Surrogate-model predictions

Ge, sodium in an interstitial position next to a substitutional palladium impurity (Na_i–Pd_Ge); ML-estimated DFT-HSE06; association energy for Pd_Ge^{2-} + Na_i^{+} -> (Pd_Ge-Na_i)^{-} (energy cost of separating the pair): 0.7 eV
GaN, indium on the gallium site next to bromine on the nitrogen site (In_Ga–Br_N); estimated DFT-HSE06 (remark: shallow levels aren't counted); transition level (2+/0) below E_c: 0.39 eV
ZnO, migration of the manganese interstitial, +3 charge state; ML-predicted DFT-r2SCAN; migration barrier: 0.86 eV
alpha-Al2O3, copper in an interstitial position next to carbon on the oxygen site (Cu_i–C_O); ML-DFT-HSE06; association energy for C_O^{3+} + Cu_i^{2+} -> (C_O-Cu_i)^{5+} (energy cost of separating the pair): -1.44 eV
HfZrO4 (space group Pc), titanium on the zirconium site next to lutetium on the zirconium site (Ti_Zr–Lu_Zr), alloy with ordered site occupancy; ML-estimated DFT-HSE06; association energy for Fermi level at the host's own trapped hole's level (energy cost of separating the pair): 0.1 eV
SiC (space group P63mc), migration of the hafnium interstitial, 4H, +1 charge state; surrogate DFT-r2SCAN; migration barrier: 2.16 eV
AlAs, migration of the tantalum interstitial, +1 charge state; surrogate DFT-HSE06; migration barrier: 1.86 eV
alpha-quartz SiO2, nitrogen on the oxygen site next to copper on the silicon site (N_O–Cu_Si); ML-predicted DFT-HSE06; association energy for Cu_Si^{+} + N_O^{+} -> (Cu_Si-N_O)^{2+} (energy cost of separating the pair): 4.21 eV
tetragonal SrTiO3 (space group I4/mcm), manganese on the titanium site next to magnesium on the strontium site (Mn_Ti–Mg_Sr); ML-predicted DFT-HSE06; association energy for Mg_Sr^{0} + Mn_Ti^{0} -> (Mg_Sr-Mn_Ti)^{0} (energy cost of separating the pair): 0 eV
h-BN (space group P63/mmc), Al on B's site next to interstitial Mn; surrogate DFT-HSE06; association energy for neutral defects (energy cost of separating the pair): 1.9 eV
CdTe, niobium on the cadmium site next to beryllium on the cadmium site (Nb_Cd–Be_Cd); surrogate DFT-HSE06 (remark: shallow levels aren't counted); donor level (+/0) above E_v: 1.4 eV
2H-WSe2, nitrogen on the selenium site next to hafnium on the tungsten site (N_Se–Hf_W); ML-estimated DFT-HSE06 (remark: shallow levels aren't counted); double acceptor level (-/2-) above E_v: 0.83 eV
monoclinic HfO2 (space group P21/c), In on Hf's site next to La on Hf's site; estimated DFT-HSE06; association energy for In_Hf^{0} + La_Hf^{0} -> (In_Hf-La_Hf)^{0} (energy cost of separating the pair): 1.25 eV
β-Si3N4 (space group P63/m), C on N's site next to Ga on Si's site; ML-DFT-HSE06; association energy for C_N^{+} + Ga_Si^{-} -> (C_N-Ga_Si)^{0} (energy cost of separating the pair): 0.89 eV
Ta (space group Im-3m), Ba migration by the vacancy mechanism, bcc, on Ta's site, paired with a vacancy of Ta; ML-predicted DFT-r2SCAN; migration barrier: 1.53 eV
cuprite Cu2O, chlorine on the oxygen site next to cadmium on the copper site (Cl_O–Cd_Cu); estimated DFT-HSE06; association energy for neutral defects (energy cost of separating the pair): 1.33 eV
2H-MoS2, zinc on the molybdenum site next to lanthanum on the molybdenum site (Zn_Mo–La_Mo); ML-estimated DFT-HSE06 (remark: shallow levels aren't counted); triple acceptor level (2-/3-) above E_v: 1.33 eV
C (space group Fd-3m), Mg on C's site next to interstitial N; surrogate DFT-HSE06 (remark: shallow levels aren't counted); acceptor level (0/-) below E_c: 2.45 eV
GaAs, fluorine on the arsenic site next to fluorine on the arsenic site (F_As–F_As); ML-estimated DFT-HSE06; association energy for F_As^{0} + F_As^{0} -> (F_As-F_As)^{0} (energy cost of separating the pair): 1.38 eV
InP, phosphorus-vacancy-assisted migration of phosphorus-site tellurium, neutral; surrogate DFT-r2SCAN; migration barrier: 2.52 eV
bixbyite In2O3 (space group Ia-3), hydrogen in an interstitial position next to selenium on the oxygen site (H_i–Se_O); surrogate DFT-HSE06; association energy for Se_O^{4+} + H_i^{+} -> (Se_O-H_i)^{5+} (energy cost of separating the pair): -1.04 eV
A-La2O3, sodium on the lanthanum site next to arsenic on the lanthanum site (Na_La–As_La); ML-predicted DFT-HSE06; association energy for neutral defects (energy cost of separating the pair): 3.73 eV
monoclinic ZrO2 (space group P21/c), Mg on Zr's site next to interstitial Ni; surrogate DFT-HSE06 (remark: shallow levels aren't counted); double donor level (2+/+) below E_c: 4.54 eV
Si, hydrogen in an interstitial position next to fluorine in an interstitial position (H_i–F_i); estimated DFT-HSE06; association energy for neutral defects (energy cost of separating the pair): 2.07 eV
β-Ga2O3 (space group C2/m), Cd on Ga's site next to N on O's site; estimated DFT-HSE06 (remark: shallow levels aren't counted); transition level (5+/4+) above E_v: 0.23 eV
zircon-type HfSiO4, tantalum on the hafnium site next to fluorine on the oxygen site (Ta_Hf–F_O); ML-DFT-HSE06; association energy for neutral defects (energy cost of separating the pair): 1.37 eV
BAs (space group F-43m), boron-vacancy-assisted migration of boron-site lanthanum, zinc-blende, -1 charge state; ML-predicted DFT-HSE06; migration barrier: 4.06 eV
2H-WS2 (space group P63/mmc), tantalum on the tungsten site next to aluminum on the tungsten site (Ta_W–Al_W); surrogate DFT-HSE06; association energy for Al_W^{-} + Ta_W^{-} + h⁺ -> (Al_W-Ta_W)^{-} (energy cost of separating the pair): -0.21 eV